# Output of a DFT surrogate for known or invented materials

Compound	Symmetry	Theory	Result
LaGaSe3	Pna21	ML-r2SCAN meta-GGA	highest electromechanical coupling constant K² (thickness mode) 0.4 %
Ru2ZrIn	Fm-3m	ML-HSE06 hybrid DFT	predicted E_gap with SO coupling 0.0 eV